ML-r²SCAN predicts that Cu₂As on top of AlGaN₂(101̄0) has an interfacial energy σ of 1.55 J/m2. ML-r²SCAN gives LuSi on top of InGaP₂(110) an interfacial energy σ of -0.32 J/m2.